A fitted model's guesses for known or invented materials.

crystal; space group; system; method; remark; result
(100) As31Ga31GePo surface; Cm, monoclinic; -; ML-r2SCAN meta-GGA; -; specific surface energy 0.65 J m-2
MgTa2O6; R3; temperature: 300; ML-r2SCAN meta-GGA; -; mean κ_lat at room temperature with no phonon–isotope scattering (r2SCAN phonon BTE) 7.1 W m-1 K-1
NiSc2O5; C2/c; -; ML-r²SCAN+U; -; predicted band gap 1.15 eV
amorphous Ti56Si25Nb10La9 oxide; -; -; ML-r²SCAN+rVV10; a learned potential made the glass; dens. 3.83 g cm⁻³
Bi2S6O21; P-1; Ta on Bi's site, in the growth that favours it most; ML-r²SCAN+rVV10 with HSE06 band edges; further charges may be stable; defect formation energy at mid-gap 2.12 eV
Br3CsHg; R-3c, rhombohedral; -; ML-r²SCAN+rVV10; -; bulk modulus B0 26.0 GPa
Ba4O23V14; Cmmm, orthorhombic; neutral Ba monovacancy (v_Ba), Ba-rich; ML-r2SCAN meta-GGA; -; defect formation energy 4.32 eV
Ho2Al2In2NiIr; Cm; (001) surface; ML-r2SCAN meta-GGA; -; work function Φ 3.79 eV
Ni3Sn4 contact to c-BN (110); -; -; ML-r²SCAN with HSE06 band edges; this method failed a lab check; Schottky barrier height for electrons 2.46 eV
fcc elemental rhodium; -; dilute limit of Sb doping; ML-r2SCAN meta-GGA; -; solution energy relative to the elemental solute -0.50 eV
amorphous aluminum potassium silicon strontium oxide (K/(Al+K+Si+Sr) = 0.24, Si/(Al+K+Si+Sr) = 0.17, Sr/(Al+K+Si+Sr) = 0.09); -; -; ML-r²SCAN+rVV10; a learned potential made the glass; formation energy per atom -3.03 eV/atom
MoP (10-11)/Ba2ZrO4 (001) stack, fit 2; -; -; ML-r²SCAN+rVV10; this method failed a lab check; work of separation per unit area 1.15 J m-2
amorphous AlSiON (22.6 at.% Al, 15.7 at.% Si, 54.3 at.% O and 7.4 at.% N); -; -; an ML model of a learned potential; -; dens. 2.70 g cm⁻³
K5BaSi4AsS14; R-3m; (0001) surface; ML-r²SCAN+rVV10; -; specific surface energy 0.26 J m-2
Au2CaS4U; P2/m, monoclinic; -; ML-r2SCAN meta-GGA; -; electron band mass 3.3 m_0
(22-1) calcium metagermanate surface; C2/c, monoclinic; -; ML-r2SCAN meta-GGA; -; specific surface energy 0.87 J m-2